Estimates from a network trained on simulations for known or invented materials.

[ML-r²SCAN] Lu2Ti2O7 (lutetium titanate) (space group C2/m): effective mass of holes = 2.31 m0
[ML-r2SCAN+rVV10] Ba2Na2ThCdIn2Cl16 (space group P-1): effective mass of holes = 10.6 m0
[ML-r2SCAN+U+rVV10] CsCoNiBr6 (space group P21/c): effective mass of holes = 3.9 m0
[ML-r2SCAN+U+rVV10] Co10SnGe2O16 (space group R-3m): effective mass of holes = 5.8 m0
[ML-r²SCAN] Fr4Cs2Rb3Y3F18 (space group P-1): effective mass of holes = 20.0 m0
[ML-r2SCAN+rVV10] Cd3Ga2I8 (space group C2/m): effective mass of holes = 1.20 m0
[ML-r2SCAN+rVV10] TlBiTe2 (thallium bismuth telluride) (space group R-3m): effective mass of holes = 0.184 m0
[ML-r2SCAN+rVV10] TlScP2S6 (space group Fdd2): effective mass of holes = 2.51 m0
[ML-r²SCAN] Ag2HgCdF8 (space group F222): effective mass of holes = 9.5 m0
[ML-r2SCAN+U] Tl2Mo4O13 (space group P63): effective mass of holes = 3.3 m0
[ML-r2SCAN+U] BiCoMn2O6 (space group Pbcm): effective mass of holes = 2.64 m0
[ML-r2SCAN+U] Na2CrH2F8 (space group Pmmn): effective mass of holes = 17.2 m0
[ML-r2SCAN+rVV10] Si2BH12C2N (space group P-1): effective mass of holes = 4.9 m0
[ML-r2SCAN+rVV10] NaHgI2 (space group P-1): effective mass of holes = 1.22 m0
[ML-r²SCAN] Ba4Ta2HBrN6 (space group P212121): effective mass of holes = 8.7 m0
[ML-r2SCAN+rVV10] Cs8I3Cl5 (space group R-3m): effective mass of holes = 4.2 m0
[ML-r2SCAN+rVV10] C16H17NO2Te (space group P21): effective mass of holes = 6.8 m0
[ML-r²SCAN] NiTiMoO6 (space group P21/c): effective mass of holes = 4.3 m0
[ML-r2SCAN+rVV10] Zr3Sn2S8 (space group C2/m): effective mass of holes = 0.53 m0
[ML-r²SCAN] BaCaSi2P4 (space group I-4): effective mass of holes = 0.63 m0
[ML-r²SCAN] MgAlBi5Te7Se3 (space group Pm): effective mass of holes = 0.46 m0
[ML-r2SCAN+rVV10] Sr9Cu2P3H11 (space group Ima2): effective mass of holes = 0.97 m0
[ML-r2SCAN+U] CsZnFe2O6 (space group P3): effective mass of holes = 10.2 m0
[ML-r2SCAN+U] K6NiCl8 (space group Fm-3m): effective mass of holes = 14.2 m0
[ML-r2SCAN+U] LiCd2CrF8 (space group Cmmm): effective mass of holes = 15.0 m0
[ML-r2SCAN+U+rVV10] Cs2NaVCl6 (space group C2/m): effective mass of holes = 13.3 m0
[ML-r²SCAN] KAc(SO4)2 (space group P21/m): effective mass of holes = 8.1 m0
[ML-r2SCAN+rVV10] SeICl (space group P1): effective mass of holes = 1.14 m0
[ML-r2SCAN+rVV10] BiSc3O6 (space group Pca21): effective mass of holes = 2.15 m0
[ML-r²SCAN] Y3AgSiS7 (space group Pc): effective mass of holes = 1.90 m0
[ML-r2SCAN+rVV10] Na2TiSe3 (space group C2/m): effective mass of holes = 0.68 m0
[ML-r2SCAN+U+rVV10] Li2RuBr6 (space group R-3): effective mass of holes = 3.5 m0